Formula, Space group, System, Functional, Remark, Result
amorphous Al0.7Si0.3O1.2N0.3 gate dielectric on In2AsP, -, -, ML-r2SCAN with hybrid band edges, a learned potential made the glass; this method failed a lab check, ΔEc (Al0.7Si0.3O1.2N0.3 relative to In2AsP) 3.45 eV
MgHg2S3, Cmc21, "(100) surface, from the bulk band edges", ML-r2SCAN+rVV10, -, ionisation energy 6.23 eV
Hf2ZnAl5, Pbam, (041) surface, ML-r²SCAN, -, work function φ 4.39 eV
Tl2Hg2PdBr8, Cm, -, ML-r2SCAN+rVV10, -, hole effective mass mh* 2.63 mₑ
MnH2C6O4S, C2/c, -, ML-r2SCAN+rVV10, -, bulk elastic modulus 21.5 GPa
amorphous 36.1In2O3-42.2SnO2-21.8ZnO (mol%), -, -, ML-r2SCAN+rVV10, a learned potential made the glass, formation energy E_f -1.75 eV atom⁻¹
amorphous 64Ta2O5–22Bi2O3–8Al2O3–6Nb2O5 (mol%), -, -, ML-r2SCAN+rVV10, a learned potential made the glass, material density 7.44 g/cc
Cmc21 Ag2GeS3(010) on P63/mmc Be(0001), -, -, ML-r2SCAN+rVV10, this method failed a lab check, work of separation per unit area 1.30 J m-2
Y2BCrO6(10-1), P2_1/c, from the bulk band edges, ML-r2SCAN+U, -, ionisation energy 5.43 eV
La3ZnSn3(001), Imm2, -, ML-r²SCAN, -, specific surface energy 0.62 J m-2
Sr2SnO2S2, R3m, evaluated at temperature T = 300 K, ML-r²SCAN, -, monoisotopic lattice thermal conductivity 3.7 W/(m·K)
"CrSi on a Si(111) substrate, with segregated Ge", -, -, ML-r2SCAN with HSE06 band edges, this method failed a lab check, Ec − EF at the interface 0.48 eV